Estimates, from a fitted model

Columns: ML-estimated Debye temperature [kelvin]; ML-estimated formation enthalpy [eV/atom]; ML-estimated volume per atom [Å³ per atom]
K3Zn2SbO6 377 -1.85 14.20
GeRe2 304 -0.01 14.53
Ge3Nd2Rh 302 -0.91 21.3
Ba0.25Sr0.75 132 -0.02 56.8
KSi3As3 246 -0.34 25.2
Ba5Ga4Sb5 191 -0.85 33.6
Ti0.75Sc0.25 394 -0.06 18.96
Pd0.05Rh0.95 467 0.03 13.86